Approximate values: calculated results with some random noise added.

Here the migration barrier within the (0 0 1) plane for N-vacancy-assisted migration of N-site O in AlN (P6_3mc, No. 186, wurtzite, doubly positive) (remark: The guest and the vacancy have formal charges of one sign, so they may repel, and be kept together only by the definition) is given by approximate HSE06 as 4.66 eV.
For the migration barrier within the (0 0 1) plane for Cu migration by the interstitial mechanism in LiTaO3 (R3c, rhombohedral, charge +2, unpaired electrons: 1), the approximate HSE06 value is 1.05 eV.
Question: For interstitial Al (Al_i) diffusion in InGaZnO4 (P2/m, No. 10, ordered crystalline, triply positive) (remark: r2SCAN's barrier changed by +0.46 eV from the smaller supercell to the larger, so it may not be converged in the cell's size; In r2SCAN a form with the displaced host atom further from the guest, or the host further rearranged, lies up to 0.2 eV below the lowest compact form), what is the migration energy along [0 1 0] in approximate r2SCAN? Answer: about 1.86 eV.
Checked the approximate HSE06 energy barrier for three-dimensional migration for interstitial K (K_i) diffusion in Cu2O (Pn-3m, No. 224, cuprite, singly positive) and got 0.11 eV.
The approximate r2SCAN data give the migration barrier within the (0 0 1) plane for interstitial Ru (Ru_i) diffusion in BN (P6_3/mmc, No. 194, hexagonal, doubly positive) as 2.86 eV.
In this work, the energy barrier for three-dimensional migration for Si migration by the vacancy mechanism in BN (F-43m, zinc-blende, on B's site, paired with a vacancy of B, charge -2) at the approximate r2SCAN level is 3.7 eV.
Here the migration energy along [1 0 0] for interstitial F (F_i) diffusion in HfSiO4 (I4_1/amd, No. 141, zircon-type, singly positive) is given by approximate r2SCAN as about 1.66 eV.
With approximate HSE06, the migration barrier within the (0 0 1) plane for Zr migration by the interstitial mechanism in AlN (P63mc, wurtzite, charge +4) (remark: In r2SCAN a form with the displaced host atom further from the guest, or the host further rearranged, lies up to 0.6 eV below the lowest compact form) is about 1.9 eV.
The approximate r2SCAN value of the energy barrier for three-dimensional migration for O-vacancy-assisted migration of O-site N in Y3Al5O12 (Ia-3d, No. 230, garnet, singly positive) is about 1.4 eV.
As for interstitial Ni (Ni_i) diffusion in ZrO2 (P2_1/c, No. 14, monoclinic, net charge 0), the migration barrier within the (1 0 0) plane with approximate r2SCAN comes out at about 1.85 eV.
When interstitial Ta (Ta_i) diffusion in SnO (P4/nmm, No. 129, tetragonal, doubly positive, unpaired electrons: 1) (remark: r2SCAN's barrier changed by +0.33 eV from the smaller supercell to the larger, so it may not be converged in the cell's size; In r2SCAN a form with the displaced host atom further from the guest, or the host further rearranged, lies up to 0.5 eV below the lowest compact form) is treated with approximate HSE06, the migration barrier within the (0 0 1) plane is about 2.20 eV.
